entry: CsK2Ga3 | ML-estimated nanoindentation hardness | 1.12 GPa